Estimated by a model fitted to DFT

Task: estimate the ML-r²SCAN+rVV10 result for P-3m1 Zr5Te6(10-11) on Immm Rb2PtS2(011) (remark: this method failed a lab check: work of separation).
Answer: W_sep 0.39 J/m2

Task: estimate the ML-r²SCAN+rVV10 result for the Nb (110)–CaSnO3 (001) interface (remark: this method failed a lab check: a work of adhesion's change between two substrates).
Answer: W_sep 3.8 J/m2